Surrogate-model predictions for possibly hypothetical materials:

[ML-r²SCAN] orthorhombic CuSnVS4 (space group Imma): sound velocity vT (shear mode) = 3.0 km/s
[ML-r²SCAN] LaGaAl (space group Immm): sound velocity vT (shear mode) = 3.2 km/s
[ML-r²SCAN] orthorhombic Ti4NbIn3 (space group Pccm): sound velocity vT (shear mode) = 2.7 km/s
[ML-r²SCAN] tetragonal SrPdCuIn2 (space group I-4m2): sound velocity vT (shear mode) = 1.4 km/s
[ML-r²SCAN] rhombohedral Ba7Y6Hf28Fe38Ni (space group R-3): sound velocity vT (shear mode) = 2.0 km/s
[ML-r²SCAN] CaSnF4 (space group Amm2): sound velocity vT (shear mode) = 2.5 km/s
[ML-r²SCAN] rhombohedral In5Mg4Rh4 (space group R3): sound velocity vT (shear mode) = 2.1 km/s
[ML-r²SCAN] orthorhombic Mo6InSn (space group Amm2): sound velocity vT (shear mode) = 3.0 km/s
[ML-r²SCAN] orthorhombic Mo2InGe (space group Cmcm): sound velocity vT (shear mode) = 2.7 km/s
[ML-r²SCAN+rVV10] hexagonal Ta8Ni3Se8S2 (space group P63/mmc): sound velocity vT (shear mode) = 2.6 km/s
[ML-r²SCAN+U] tetragonal Sr2U3WO13 (space group P42/m): sound velocity vT (shear mode) = 2.6 km/s
[ML-r²SCAN] tetragonal RbLa2Sc6Ni4BiP7 (space group P-4m2): sound velocity vT (shear mode) = 2.9 km/s
[ML-r²SCAN] La2Pd6InP (space group R-3m): sound velocity vT (shear mode) = 1.8 km/s
[ML-r²SCAN] orthorhombic YPdNi (space group Imma): sound velocity vT (shear mode) = 2.4 km/s
[ML-r²SCAN] triclinic Mg9Nb2Co24Si3 (space group P1): sound velocity vT (shear mode) = 3.1 km/s
[ML-r²SCAN] orthorhombic EuPtTiTe5 (space group Cmmm): sound velocity vT (shear mode) = 1.6 km/s
[ML-r²SCAN] orthorhombic uranium tetraaluminide (UAl4) (space group Imma): sound velocity vT (shear mode) = 3.2 km/s
[ML-r²SCAN] orthorhombic Pd3Sn2Sb (space group Cmcm): sound velocity vT (shear mode) = 1.9 km/s
[ML-r²SCAN] tetragonal HfZrAl6 (space group I4/mmm): sound velocity vT (shear mode) = 4.1 km/s
[ML-r²SCAN] cubic strontium boride (SrB6) (space group Pm-3m): sound velocity vT (shear mode) = 6.0 km/s
[ML-r²SCAN] cubic Ca6Ge2ON (space group Fm-3m): sound velocity vT (shear mode) = 3.7 km/s
[ML-r²SCAN] Ni4Ga3Al (space group P4/mmm): sound velocity vT (shear mode) = 2.7 km/s
[ML-r²SCAN] Nb2P (space group P63/mmc): sound velocity vT (shear mode) = 3.6 km/s
[ML-r²SCAN+rVV10] monoclinic CrMo2Se4S2 (space group Pc): sound velocity vT (shear mode) = 2.3 km/s